Note: every value here is a machine-learned estimate of the named method's result; none was calculated or measured. Some random noise has been added.

For the 1NN complex of an extra F atom between lattice sites with interstitial Ag in WSe2 (P63/mmc), the neutral-state binding energy expected from ML-predicted HSE06 is 1.34 eV.
For a film of Pd(001) on CrB-type VB(101) with 3.0e14 Cl atoms per square centimetre at the interface (remark: not checked against measurements), the interfacial work of separation (both surfaces relaxed, impurity retained by the one that binds it more strongly) expected from ML-predicted r2SCAN is 2.04 J/m².
According to ML-predicted r2SCAN, the relaxed film-substrate work of separation for the Ni(001)/TaN(001) (rock salt structure) junction incorporating 0.75 ML of S (remark: not checked against measurements) equals 1.4 J/m2.
In the ML-predicted HSE06 description of the dopant-decorated vacancy PMg3V in germanium, the total complex binding energy (summed formation energies of the neutral constituents minus that of the neutral cluster) is about 4.6 eV.
For reference, the ML-predicted r2SCAN dopant segregation energy (positive if the dopant prefers the semiconductor interior to every interface site) for a substitutional S atom in the interfacial region of TaGe2/Ge(111) (remark: an idealized interface) is about -2.8 eV.
The predicted total association energy (energy released when the vacancy and all dopants come together, all species neutral) for a complex of one vacancy and two C and one Se on adjoining lattice sites in Ge, using ML-predicted HSE06, is 2.71 eV.
With the ML-predicted HSE06 functional, the pair binding energy (energy of the isolated neutral defects minus that of the neutral pair) for Ga substituting for Si in the first coordination shell of a single vanadium atom replacing Si in 3C-SiC works out to 2.09 eV.
The short answer is that the ML-predicted r2SCAN interface segregation energy (referenced to the dopant inside the semiconductor, negative if the best interface site attracts it) for the Ga/Ge(001) interface with the Cu_i defect (remark: an idealized interface) is -1.5 eV.
Question: For Ru at an interstitial site sitting between the Ir2Si film and the Ge(110) surface (remark: an idealized interface), what is the minimum segregation energy (interface minus semiconductor interior, at the most favourable site) in ML-predicted r2SCAN? Answer: -3.4 eV.
Note on Cu(001)/C-ended tungsten carbide-type WC(0001) with F at a dose of 6.8e14 cm^-2 between film and substrate (remark: not checked against measurements): relaxed work of separation (cost per unit area of detaching the film, with the impurity on the more favourable face) with ML-predicted r2SCAN is about 1.2 J/m2.
Within ML-predicted HSE06, the neutral binding energy (referenced to the two isolated neutral defects, positive if pairing is favoured) for a single Bi atom replacing Ga and an interstitial Ta atom on neighbouring sites in zinc-blende GaP comes to 1.1 eV.
For a defect pair in monolayer MoS2 with a single Na atom replacing Mo next to the W adatom, the neutral complex binding energy at the ML-predicted HSE06 level of theory is 7.5 eV.
For the Mo adatom with a single Ca atom replacing W as its nearest neighbour in monolayer WS2 (remark: all defects neutral), we find the ML-predicted HSE06 pair binding energy to be 5.0 eV.
For Pb(001) in contact with Sn-ended Zr2SnC(0001) (211 MAX structure) across an interface containing 7.3 atoms of H per square nanometre (remark: not checked against measurements), the relaxed work of separation expected from ML-predicted r2SCAN is 0.3 J/m².
Checked the ML-predicted HSE06 stepwise interstitial binding energy for interstitial Ru bound to the Mg3V cluster in Si (remark: all defects neutral) and got 1.9 eV.
